Learned estimates of DFT results

ML-r²SCAN+rVV10 with HSE06 band edges run on orthorhombic PtGe(001)/tetragonal BaS3(001) interface (remark: this method failed a lab check) finished: n-type Schottky barrier = 0.84 eV
ML-r²SCAN+rVV10 with HSE06 band edges run on cubic HoTe(100)/tetragonal MgF2(110) interface, fit 2 (remark: this method failed a lab check; 4f levels left out) finished: n-type Schottky barrier = 1.61 eV
ML-r²SCAN+rVV10 with HSE06 band edges run on tetragonal Hf2Si(211)/tetragonal ZnSb2O6(100) interface (remark: this method failed a lab check) finished: n-type Schottky barrier = -0.61 eV
ML-r²SCAN+rVV10 with HSE06 band edges run on hexagonal RhTe(10-10)/monoclinic HfO2(111) interface (remark: this method failed a lab check) finished: n-type Schottky barrier = 2.75 eV
ML-r²SCAN+rVV10 with HSE06 band edges run on tetragonal Ti5Si4(100)/monoclinic As2Te3(100) interface (remark: this method failed a lab check) finished: n-type Schottky barrier = 0.30 eV
ML-r²SCAN+rVV10 with HSE06 band edges run on hexagonal TaB2(0001)/monoclinic SrGa4O7(110) interface (remark: this method failed a lab check) finished: n-type Schottky barrier = 0.33 eV
ML-r²SCAN+rVV10 with HSE06 band edges run on cubic Al(100)/rhombohedral Fe2O3(0001) interface (remark: this method failed a lab check) finished: n-type Schottky barrier = 0.92 eV
ML-r²SCAN+rVV10 with HSE06 band edges run on Fm-3m Au(111) on R-3c LaAlO3(0001) (remark: this method failed a lab check) finished: n-type Schottky barrier = 2.02 eV
ML-r²SCAN+rVV10 with HSE06 band edges run on orthorhombic SrRuO3(010)/tetragonal Ga2AsP(100) [zincblende (110)] interface (remark: this method failed a lab check) finished: n-type Schottky barrier = 1.14 eV
ML-r²SCAN+rVV10 with HSE06 band edges run on cubic YZn(110)/hexagonal Mg3BN3(10-12) interface (remark: this method failed a lab check) finished: n-type Schottky barrier = 0.31 eV
ML-r²SCAN+rVV10 with HSE06 band edges run on cubic NbIr3(100)/tetragonal InGaAs2(112) [zincblende (110)] interface (remark: this method failed a lab check) finished: n-type Schottky barrier = -0.05 eV
ML-r²SCAN+rVV10 with HSE06 band edges run on cubic Au(110)/cubic La2Zr2O7(110) interface (remark: this method failed a lab check) finished: n-type Schottky barrier = 2.58 eV
ML-r²SCAN+rVV10 with HSE06 band edges run on cubic LaMg3(100)/hexagonal AlN(11-20) interface (remark: this method failed a lab check) finished: n-type Schottky barrier = 2.53 eV
ML-r²SCAN+rVV10 with HSE06 band edges run on hexagonal La(0001)/cubic K2Te(110) interface (remark: this method failed a lab check) finished: n-type Schottky barrier = 0.26 eV
ML-r²SCAN+rVV10 with HSE06 band edges run on P-6m2 WC(10-10) on I-42d MgSiAs2(101) (remark: this method failed a lab check) finished: n-type Schottky barrier = 0.92 eV
ML-r²SCAN+rVV10 with HSE06 band edges run on tetragonal HfH2(101)/cubic InSb(111)A interface (remark: this method failed a lab check) finished: n-type Schottky barrier = -0.09 eV
ML-r²SCAN+rVV10 with HSE06 band edges run on cubic Nb3Au(111)/hexagonal SrAgP(0001) interface (remark: this method failed a lab check) finished: n-type Schottky barrier = 0.76 eV
ML-r²SCAN+rVV10 with HSE06 band edges run on hexagonal TaSi2(10-10)/cubic InSb(110) interface (remark: this method failed a lab check) finished: n-type Schottky barrier = -0.12 eV
ML-r²SCAN+rVV10 with HSE06 band edges run on Im-3m Mo(100) on P63/mmc Mg3BN3(10-10) (remark: this method failed a lab check) finished: n-type Schottky barrier = 0.57 eV
ML-r²SCAN+rVV10 with HSE06 band edges run on hexagonal TaB2(10-12)/cubic CaO(100) interface, fit 2 (remark: this method failed a lab check) finished: n-type Schottky barrier = 1.41 eV
ML-r²SCAN+rVV10 with HSE06 band edges run on tetragonal Mn2Au(001)/rhombohedral CdCl2(0001) interface (remark: this method failed a lab check) finished: n-type Schottky barrier = 0.31 eV
ML-r²SCAN+rVV10 with HSE06 band edges run on cubic ErSb(100)/tetragonal AgInSe2(110) interface (remark: this method failed a lab check; 4f levels left out) finished: n-type Schottky barrier = -0.16 eV
ML-r²SCAN+rVV10 with HSE06 band edges run on cubic Co2FeAl(110)/GaInP2(100) (P-4m2) [zincblende (110)] interface (remark: this method failed a lab check) finished: n-type Schottky barrier = 0.53 eV
ML-r²SCAN+rVV10 with HSE06 band edges run on tetragonal MoSi2(001)/triclinic Ca2V2O7(001) interface (remark: this method failed a lab check) finished: n-type Schottky barrier = 0.59 eV